Compound, Method, Remark, Estimated Tauc gap [eV]
a-La29.2Zr6.8Ta1.9O62.1, ML-r2SCAN with HSE06's shift, a learned potential made the glass; this method failed a lab check, 5.03
"amorphous niobium-titanium-tellurium (25 at.% Nb, 7 at.% Ti and 68 at.% Te)", ML-r2SCAN with HSE06's shift, a learned potential made the glass; this method failed a lab check, 1.20
a-Al41.3Sr1.3O46N11.5, ML-r2SCAN with HSE06's shift, a learned potential made the glass; this method failed a lab check, 4.75
a-Si21.5Ba14.2Al4.9O49.3N10.1, ML-r2SCAN with HSE06's shift, a learned potential made the glass; this method failed a lab check, 5.05